Machine-learning estimates, not calculations

Compound & Theory & Remark & Work of separation [J/m²] \\
\hline
AuZn(110) [Pm-3m] on top of Al(110) [Fm-3m] & ML-estimated r2SCAN+rVV10 & - & 2.27 \\
YSi$_2$(11-20) [P6/mmm] on top of Ir$_2$Si(001) [Pnma] & ML-estimated r2SCAN+rVV10 & - & 3.36 \\
Cd(0001)/rock salt-structured VC(001) interface & ML-estimated r2SCAN+rVV10 & this method has passed no lab check, and failed one on pairs that react & 1.05 \\
Pd(111) on SiO2(001) (α-cristobalite structure) & ML-estimated r2SCAN+rVV10 & this method failed a lab check: a work of adhesion's change between two substrates & 1.7 \\
Cd$_2$GeAs$_4$(001) [Pnma] on top of AlGaN$_2$(010) [Pmc2$_1$] [wurtzite (10-10)] & ML-estimated r2SCAN+rVV10 & - & 0.88 \\
I41/amd WB(001) on R-3m Ba2PCl(10-14) & ML-estimated r2SCAN+rVV10 & this method failed a lab check: work of separation & 1.41 \\
Pm-3m ScF3(110) on I4/mmm Bi2O2Te(103) & ML-estimated r2SCAN+rVV10 & - & 0.55 \\
Cu$_6$Sn$_5$(110) [C2/c] on top of NdCd(110) [Pm-3m] & ML-estimated r2SCAN+rVV10 & - & 2.11 \\